# Learned estimates of DFT results for known or invented materials (not first-principles results)

Compound & Space group & Functional & Binding energy per atom relative to free atoms (SOC included) [eV/atom] \\
\hline
Ag$_4$RhHf & F$\bar{4}$3m & ML-DFT (r2SCAN) & 3.91 \\